Surrogate-model predictions

surrogate HSE06 gives the nearest-neighbour pair of interstitial Cl and the Hf_Ga substitutional defect in wurtzite GaN in P63mc (remark: shallow levels aren't counted) a ε(+2/+1) above the valence band maximum of 1.8 eV.
ML-estimated HSE06 gives a Cu interstitial paired with a H atom at an interstitial site in bixbyite In2O3 a binding energy (attraction positive) for Cu_i(+1) + H_i(+1) → Cu_i–H_i(+2) of -0.11 eV.
ML-estimated HSE06 gives substitutional K on the Si sublattice beside a B atom occupying a Si site in hafnon, HfSiO4 (remark: shallow levels aren't counted) a charge transition level (-3/-4) below the conduction band minimum of 3.54 eV.
ML-HSE06 predicts that the Si_As substitutional defect with Fe occupying one Ga site as its nearest neighbour in zinc-blende GaAs has a neutral-state association energy of 0.28 eV.
ML-predicted r2SCAN predicts that mobile interstitial Ni, q = +1 in SiGe in F-43m (ordered zinc-blende) has a migration barrier of 0.32 eV.
estimated HSE06 gives a nearest-neighbor pair of a cobalt interstitial and a Co_i interstitial in silicon (remark: shallow levels aren't counted) a transition level above valence band (+1/0) of 0.77 eV.
ML-HSE06 gives Hf on Si's site next to interstitial Be in beta-Si3N4 in P63/m a binding energy for all-neutral constituents of 1.09 eV.
surrogate HSE06 predicts that As substituting for O in the first coordination shell of substitutional La on the Hf site in monoclinic HfO2 in P21/c (remark: shallow levels aren't counted) has a E(-1/-2) − E_VBM of 2.85 eV.
estimated HSE06 predicts that the Zr monovacancy in the first coordination shell of a single C atom replacing O in m-ZrO2 has an energy lowering upon pairing, C_O(+4) + v_Zr(-4) → C_O–v_Zr(0) of 5.59 eV.
ML-HSE06 predicts that beryllium on the silicon site next to substitutional magnesium on the carbon sublattice in 4H-SiC (remark: shallow levels aren't counted) has a +2/+1 level, VBM-referenced of 0.57 eV.
ML-predicted HSE06 gives the first-neighbour pair formed by one O atom in an interstitial position and Ca substituting for Al in corundum (Al2O3) a binding energy with pair and constituents neutral of 1.56 eV.
ML-predicted HSE06 predicts that the nearest-neighbour configuration of the Ga_C substitutional defect and one C atom in an interstitial position in diamond has a defect-pair binding energy for Ga_C(+1) + C_i(+1) → Ga_C–C_i(+2) of 4.2 eV.
surrogate HSE06 predicts that the nearest-neighbour pair of one Sn atom in place of a host B atom and Ta on the B sublattice in bulk hexagonal BN (remark: shallow levels aren't counted) has a thermodynamic +3/+2 level above the valence band of 1.22 eV.
ML-estimated HSE06 gives the C_O-Se_O complex in wurtzite ZnO (remark: shallow levels aren't counted) a 0/-1 level below the conduction band minimum of 0.32 eV.
estimated HSE06 predicts that a nearest-neighbor pair of an extra, interstitial N atom and a Mg atom occupying an Al site in w-AlN (remark: shallow levels aren't counted) has a transition level above valence band (+1/0) of 1.11 eV.
estimated r2SCAN gives the interstitial H atom carrying total charge -1 in SnO in P4/nmm (tetragonal) a migration barrier of 0.57 eV.
surrogate r2SCAN predicts that mobile interstitial S in the +2 charge state in YOF (rhombohedral) has a long-range migration barrier of 1.49 eV.
ML-HSE06 gives Zr on Ga's site next to interstitial Na in monoclinic Ga2O3 a E_B (neutral) of -0.34 eV.
ML-estimated HSE06 predicts that an extra Fe atom between lattice sites and an extra P atom between lattice sites on neighbouring sites in zinc-blende InP in F-43m has a binding energy (positive if they attract) (Fe_i(+1) + P_i(+1) → Fe_i–P_i(+2)) of 0.27 eV.
ML-estimated HSE06 predicts that the Ba_La-Ge_La pair in hexagonal La2O3 has a binding energy of the -2 complex of 0.14 eV.
ML-HSE06 gives Sc on the Si sublattice as a nearest neighbour of an interstitial O atom in alpha-quartz SiO2 in P3221 a binding energy (attraction positive) for Sc_Si(+1) + O_i(+1) → Sc_Si–O_i(+2) of 2.11 eV.
surrogate HSE06 predicts that Ge on Mg's site next to interstitial N in MgO in Fm-3m has a E_B (neutral) of 2.43 eV.
surrogate r2SCAN gives Bi(i) in the +5 charge state in SnO2 (rutile) an energy barrier for diffusion (excluding formation) of 1.68 eV.
ML-HSE06 gives a single F atom replacing O as a nearest neighbour of substitutional As on the Y site in bixbyite Y2O3 a pair binding energy (As_Y(0) + F_O(+1) → As_Y–F_O(+1)) of 0.6 eV.
ML-HSE06 gives the Mn_i defect and the O-on-S substitution on neighbouring sites in 2H-MoS2 in P63/mmc (remark: shallow levels aren't counted) a ε(+2/+1) referenced to the valence band edge of 0.8 eV.
ML-predicted HSE06 predicts that a defect pair of a H interstitial and a vanadium interstitial in sinoite (N2OSi2) (remark: shallow levels aren't counted) has a transition level above valence band (0/-1) of 5.5 eV.
ML-HSE06 predicts that substitutional Mn on the W site immediately neighbouring the Se vacancy in bulk 2H-WSe2 has an energy released by the reaction Mn_W(-1) + v_Se(0) → Mn_W–v_Se(-1) of 0.55 eV.
ML-estimated HSE06 gives the S_Ge-Cl_i complex in diamond-cubic Ge in Fd-3m (remark: shallow levels aren't counted) a +1/0 level, VBM-referenced of 0.66 eV.
ML-r2SCAN predicts that substitutional Na on the Si sublattice diffusing with a Si vacancy in CoSi2 (fluorite-type) has a kinetic barrier to long-range diffusion of 2.14 eV.
ML-predicted HSE06 gives Mo at a Sc site next to Ta on the Sc site in bixbyite Sc2O3 a binding energy (positive if they attract) (Mo_Sc(+1) + Ta_Sc(+2) → Mo_Sc–Ta_Sc(+3)) of -0.26 eV.
ML-estimated HSE06 predicts that the Co_i defect with interstitial Ca as its nearest neighbour in CaF2 in Fm-3m (remark: shallow levels aren't counted) has a transition level above valence band (+3/+2) of 6.01 eV.
ML-predicted HSE06 predicts that the first-neighbour pair formed by C substituting for O and Zn on the Ge sublattice in rutile GeO2 has a binding energy (positive if they attract) (C_O(+2) + Zn_Ge(-2) → C_O–Zn_Ge(0)) of 2.5 eV.